Surrogate-model predictions

{"compound": "tetragonal MnGa(001)/D022 NbGa₃(101)", "method": "ML-predicted r2SCAN+rVV10", "interfacial work of separation [J/m2]": 3.44}
{"compound": "tetragonal TiAl(110)/cubic VN(100)", "method": "ML-predicted r2SCAN+rVV10", "interfacial work of separation [J/m2]": 3.32}
{"compound": "tetragonal Ti₅Si₄(100)/CaFe2O4-type SrY₂O₄(100)", "method": "ML-predicted r2SCAN+rVV10", "remark": "this method failed a lab check: work of separation", "interfacial work of separation [J/m2]": 2.04}
{"compound": "hexagonal Hf₂S(0001)/monoclinic Nb₂Se(001)", "method": "ML-predicted r2SCAN+rVV10", "interfacial work of separation [J/m2]": 2.65}
{"compound": "hexagonal MoC(101̄0)/bcc Na(110)", "method": "ML-predicted r2SCAN+rVV10", "interfacial work of separation [J/m2]": 1.76}
{"compound": "MoSi2-type OsAl₂(001)/cubic InAs(100)", "method": "ML-predicted r2SCAN+rVV10", "interfacial work of separation [J/m2]": 1.77}
{"compound": "cubic ScSb(100)/D03 LaMg₃(100)", "method": "ML-predicted r2SCAN+rVV10", "interfacial work of separation [J/m2]": 1.36}
{"compound": "Sn(100) on LaAlO3(11−20) (rhombohedral perovskite structure)", "method": "ML-predicted r2SCAN+rVV10", "remark": "this method failed a lab check: a work of adhesion's change between two substrates", "interfacial work of separation [J/m2]": 0.67}
{"compound": "P63/mmc NbSe2(0001) on R-3m Ti5Al2C3(0001)", "method": "ML-predicted r2SCAN+rVV10", "interfacial work of separation [J/m2]": 3.2}
{"compound": "α-Ga(001)/fluorite ThO₂(110)", "method": "ML-predicted r2SCAN+rVV10", "remark": "this method failed a lab check: work of separation", "interfacial work of separation [J/m2]": 0.88}
{"compound": "CrB-type NiB(010)/cubic LuRh₂(100)", "method": "ML-predicted r2SCAN+rVV10", "interfacial work of separation [J/m2]": 3.33}
{"compound": "hexagonal HfB₂(0001)/C49 ZrSi₂(010)", "method": "ML-predicted r2SCAN+rVV10", "interfacial work of separation [J/m2]": 5.54}
{"compound": "tetragonal FeNi(101)/rutile IrO₂(100)", "method": "ML-predicted r2SCAN+rVV10", "interfacial work of separation [J/m2]": 4.06}
{"compound": "monoclinic Co₂Al₉(001)/tetragonal CoGa₃(001)", "method": "ML-predicted r2SCAN+rVV10", "interfacial work of separation [J/m2]": 3.28}
{"compound": "cubic ScS(100)/perovskite NdRhO₃(100)", "method": "ML-predicted r2SCAN+rVV10", "remark": "this method failed a lab check: work of separation", "interfacial work of separation [J/m2]": 2.72}
{"compound": "P4/mmm TiAlN2(001) [rock salt (100)] on Cmcm BaZnOS(010)", "method": "ML-predicted r2SCAN+rVV10", "remark": "this method failed a lab check: work of separation", "interfacial work of separation [J/m2]": 0.9}